Estimated by a model fitted to DFT

At the ML-r2SCAN+rVV10 level, V3B4 (110) deposited on HfSe3 (001) (remark: this method failed a lab check: work of separation) shows a work of separation W_sep of 1.1 J/m2.
According to ML-r2SCAN+rVV10, I4/mmm Pt2Si(101) on R-3m Ti8C5(0001) has a work of separation W_sep of 4.4 J/m2.
According to ML-r2SCAN+rVV10, P63/mmc Mo2GaC(10-10) on Pm-3m MgAu(100) has a work of separation W_sep of 1.7 J/m2.
According to ML-r2SCAN+rVV10, Hf2Si (001) deposited on AlTaO4 (010) (remark: this method failed a lab check: work of separation) has a work of separation W_sep of 2.4 J/m2.
According to ML-r2SCAN+rVV10, Ta (100) deposited on hexagonal BN (0001) (remark: this method failed a lab check: work of separation) has a work of separation W_sep of 0.8 J/m2.
According to ML-r2SCAN+rVV10, Al (111)/W2C (111) (remark: this method has passed no lab check, and failed one on pairs that react) has a work of separation W_sep of 3.2 J/m2.
At the ML-r2SCAN+rVV10 level, HfTe5 (010) deposited on Ta2AlC (0001) shows a work of separation W_sep of 2 J/m2.
According to ML-r2SCAN+rVV10, Pm-3m Ni3Si(111) on Im-3m Na(100) has a work of separation W_sep of 1.4 J/m2.
According to ML-r2SCAN+rVV10, Mo3Te4 (10-11) deposited on SiO2 (001) (I-42d) (remark: this method failed a lab check: work of separation) has a work of separation W_sep of 0.8 J/m2.
According to ML-r2SCAN+rVV10, Ba2HfS4 (001) deposited on Cu2ZnSnS4 (001) has a work of separation W_sep of 0.7 J/m2.
According to ML-r2SCAN+rVV10, PtF4 (010) deposited on TiO2 (101) (P42/mnm) has a work of separation W_sep of 1 J/m2.
At the ML-r2SCAN+rVV10 level, NbGa3 (001) deposited on NdSe2 (100) (remark: this method failed a lab check: work of separation) shows a work of separation W_sep of 1.3 J/m2.
According to ML-r2SCAN+rVV10, Pt (111)/HfGeO4 (001) (remark: this method failed a lab check: a work of adhesion's change between two substrates) has a work of separation W_sep of 1.1 J/m2.
According to ML-r2SCAN+rVV10, ZrGe (010) deposited on trigonal SiO2 (10-10) (remark: this method failed a lab check: work of separation) has a work of separation W_sep of 2.7 J/m2.
According to ML-r2SCAN+rVV10, TbZn (111) deposited on Hf2S (0001) has a work of separation W_sep of 3.1 J/m2.
According to ML-r2SCAN+rVV10, Co2MnSn (110) deposited on FeSi (110) (remark: this method failed a lab check: work of separation) has a work of separation W_sep of 3.9 J/m2.
At the ML-r2SCAN+rVV10 level, hexagonal La (0001) deposited on RbSmO2 (0001) (remark: this method failed a lab check: work of separation) shows a work of separation W_sep of 0.3 J/m2.
According to ML-r2SCAN+rVV10, TiTc (110) deposited on AuSn (0001) has a work of separation W_sep of 3.1 J/m2.
According to ML-r2SCAN+rVV10, Na (110) deposited on NdBO3 (101) (remark: this method failed a lab check: work of separation) has a work of separation W_sep of 0.6 J/m2.
At the ML-r2SCAN+rVV10 level, Co2FeAl (100) deposited on LuPd (110) shows a work of separation W_sep of 3.3 J/m2.
According to ML-r2SCAN+rVV10, Pa-3 PdSb2(111) on P63/mmc Re(10-10) has a work of separation W_sep of 3 J/m2.
According to ML-r2SCAN+rVV10, ilmenite-type CaSnO3 (01-12) deposited on MgAl2O4 (100) has a work of separation W_sep of 2.5 J/m2.
At the ML-r2SCAN+rVV10 level, Cu (100) deposited on La2SiO5 (10-1) (remark: this method failed a lab check: work of separation) shows a work of separation W_sep of 1 J/m2.
At the ML-r2SCAN+rVV10 level, YSe (100) deposited on Zr (0001) shows a work of separation W_sep of 1.9 J/m2.
At the ML-r2SCAN+rVV10 level, YB6 (110) deposited on TaC (100) shows a work of separation W_sep of 2.2 J/m2.
According to ML-r2SCAN+rVV10, hexagonal C (0001) deposited on HfH2 (112) has a work of separation W_sep of 1.1 J/m2.
According to ML-r2SCAN+rVV10, MoP2 (111) deposited on Cs2HgO2 (101) (remark: this method failed a lab check: work of separation) has a work of separation W_sep of 0.3 J/m2.
According to ML-r2SCAN+rVV10, PrPt2 (100) deposited on Bi2SiO5 (110) (remark: this method failed a lab check: work of separation) has a work of separation W_sep of 2.7 J/m2.
According to ML-r2SCAN+rVV10, LiTl (110) deposited on Fe (110) has a work of separation W_sep of 2.3 J/m2.
At the ML-r2SCAN+rVV10 level, YPtSb (110) deposited on SrZrN2 (10-14) shows a work of separation W_sep of 1.1 J/m2.
According to ML-r2SCAN+rVV10, Fm-3m TbAs(100) on P-43n Ag3PO4(100) (remark: this method failed a lab check: work of separation) has a work of separation W_sep of 1.7 J/m2.
According to ML-r2SCAN+rVV10, Pnma HfSi(001) on P-1 Bi4O7(010) (remark: this method failed a lab check: work of separation) has a work of separation W_sep of 3.5 J/m2.